{"formula": "HfGe", "sg": "P2_13", "xc": "ML-PBEsol", "incompressibility [GPa]": 132}
{"formula": "Ir2VHf(102)", "sg": "P4/mmm", "xc": "an ML model of the study of adsorption in HSE06 (starting from r²SCAN's structures)", "energy of adsorption of H2O from the Heyd–Scuseria–Ernzerhof (HSE06) functional [eV]": -0.93}
{"formula": "InPdSbO6", "sg": "P-31c", "case": "at 300 K", "xc": "ML-r²SCAN+U", "kL (no isotope scattering) [W/m·K]": 18.0}
{"formula": "Pd2Sc2Ge3(001)", "sg": "Cmcm", "xc": "ML-RPBE", "RPBE ΔE_ads(*N) [eV]": -0.29}
{"formula": "Ga3IrTb", "sg": "Pm-3m", "xc": "ML-r2SCAN", "bare plasma frequency ωpl [eV]": 3.37}
{"formula": "VN(100)/ML ZrS2", "xc": "ML-r²SCAN+rVV10 with HSE06 band edges", "remark": "this method failed a lab check", "n-SBH [eV]": 0.31}
{"formula": "BiNiAgSe3", "sg": "C222_1", "case": "temperature: 300", "xc": "ML-r2SCAN", "Tr(κL)/3 of the isotopically pure material at 300 K (BTE, r2SCAN functional) [W/m·K]": 0.57}
{"formula": "BaHg5Si2", "sg": "Immm", "case": "(121) surface", "xc": "ML-r2SCAN", "vacuum work function [eV]": 3.79}
{"formula": "ZrTaMoC2", "sg": "Cmmm", "xc": "ML-r2SCAN", "bare plasma frequency ωpl [eV]": 4.47}
{"formula": "bilayer LuSiTa2Se6", "xc": "ML-r²SCAN+rVV10", "remark": "this method failed a lab check", "work of adhesion (Wad) [J m-2]": 0.330}
{"formula": "IrNa4O4", "sg": "I4/m", "xc": "ML-GW (G₀W₀@r²SCAN)", "estimated E_gap [eV]": 2.84}
{"formula": "Ga2SiP4W2", "sg": "Pm", "case": "P vacancy hopping, path: the easiest", "xc": "ML-r²SCAN on a learned potential's paths", "migration energy barrier [eV]": 1.37}
{"formula": "RbAg5Be8O11", "sg": "P-1", "xc": "ML-r2SCAN", "hole effective mass mh* [m_e]": 3.3}
{"formula": "Ga2Te3", "sg": "Cc", "case": "Mg at the Ga position (MgGa)", "xc": "ML-HSE06", "remark": "further charges may be stable", "acceptor level (0/-1) above Ev [eV]": 0.05}
{"formula": "Cd/AlGaN2(000-1) Schottky junction", "xc": "ML-r²SCAN with HSE06 band edges", "remark": "this method failed a lab check", "n-SBH [eV]": 2.98}
{"formula": "OsBaF6(111)", "sg": "P-1", "case": "from the bulk band edges", "xc": "ML-r2SCAN", "VBM depth below vacuum [eV]": 6.14}
{"formula": "Mg2GeO4(111) (Fd-3m) with a W2C(010) (Pbcn) overlayer", "xc": "ML-r²SCAN+rVV10 with HSE06 band edges", "remark": "this method failed a lab check", "n-SBH [eV]": 0.92}
{"formula": "In0.5Ga0.5P/In0.4375Ga0.5625As0.125P0.875 on GaAs(110)", "xc": "ML-HSE06 + SOC", "remark": "this method failed a lab check", "valence band discontinuity ΔEv (positive if higher in In0.5Ga0.5P) [eV]": -0.09}
{"formula": "ScY3Tl4S8", "sg": "R-3m", "xc": "ML-r²SCAN+rVV10", "hole effective mass mh* [m_e]": 0.35}
{"formula": "In0.5Al0.3125Ga0.1875As/Al0.3125In0.6875As heterojunction, pseudomorphic on InP(001)", "xc": "ML-HSE06 + SOC", "remark": "this method failed a lab check", "conduction band discontinuity ΔEc (positive if higher in In0.6875Al0.3125As) [eV]": -0.04}
{"formula": "C6H5K2NaO7", "sg": "P-1", "case": "Sb at the O position (SbO)", "xc": "ML-HSE06", "remark": "further charges may be stable", "donor level (+1/0) above Ev [eV]": 2.66}
{"formula": "Al4ZnCa3O10", "sg": "Pca2_1", "xc": "ML-r²SCAN+rVV10", "formation energy from the elements [eV atom⁻¹]": -3.19}
{"formula": "amorphous As41Mg31In28 oxide", "xc": "ML-r²SCAN+rVV10", "remark": "a learned potential made the glass", "Young modulus [GPa]": 90}
{"formula": "Ag15Al4Mg5Y24", "sg": "Amm2", "xc": "ML-r2SCAN", "bare plasma frequency ωpl [eV]": 1.84}